Estimated by a model fitted to DFT

When the Sc_Al-Y_Al complex in wurtzite AlN is calculated with ML-HSE06 (remark: shallow levels aren't counted), the +1/0 level, VBM-referenced is 0.17 eV.
When interstitial C next to interstitial Mn in silicon is calculated with ML-predicted HSE06 (remark: shallow levels aren't counted), the 0/-1 level relative to the VBM is 1.04 eV.
We ran ML-HSE06 on the Fe_B-Li_i complex in cubic BN (remark: shallow levels aren't counted) and found that its transition level for +1/0 relative to the VBM is 2.73 eV.
When a P atom occupying an O site next to substitutional Si on the Ga sublattice in beta-Ga2O3 [C2/m] is calculated with ML-HSE06 (remark: shallow levels aren't counted), the transition level above valence band (+7/+6) is 0.08 eV.
When a nearest-neighbor pair of W substituting for Hf and a Ge atom occupying a Zr site in Hf0.5Zr0.5O2 in hafnia's polar orthorhombic form, with Hf and Zr in alternate (001) planes is calculated with ML-HSE06 (remark: shallow levels aren't counted), the E(-2/-3) − E_VBM is 4.97 eV.
We ran surrogate HSE06 on Ca on Mg's site next to S on O's site in rock-salt MgO (remark: shallow levels aren't counted) and found that its ε(+2/+1) − E_V is 0.65 eV.
We ran ML-predicted HSE06 on interstitial copper paired with a copper atom at an interstitial site in monoclinic HfO2 (remark: shallow levels aren't counted) and found that its (+4/+3) level measured from the valence band maximum is 1.85 eV.
We ran ML-predicted HSE06 on a complex of Sc in place of one Zn atom and W on the Zn site in zinc-blende ZnTe (remark: shallow levels aren't counted) and found that its +3/+2 charge-state transition energy above the VBM is 0.22 eV.
When a single F atom replacing O as a nearest neighbour of substitutional Mo on the Al site in theta-Al2O3 [C2/m] is calculated with ML-predicted HSE06 (remark: shallow levels aren't counted), the ε(-1/-2) above the valence band maximum is 6.06 eV.
We ran estimated HSE06 on interstitial Co next to interstitial Cu in 4H-SiC [P63mc] (remark: shallow levels aren't counted) and found that its +2/+1 ionization level above the VBM is 1.89 eV.
We ran surrogate HSE06 on In at a Zr site paired with Zn substituting for Si in zircon, ZrSiO4 (remark: shallow levels aren't counted) and found that its -1/-2 thermodynamic level (from VBM) is 1.69 eV.
When a nearest-neighbor pair of an extra, interstitial manganese atom and silicon substituting for lanthanum in hexagonal La2O3 [P-3m1] is calculated with surrogate HSE06 (remark: shallow levels aren't counted), the +1/0 level relative to the VBM is 3.99 eV.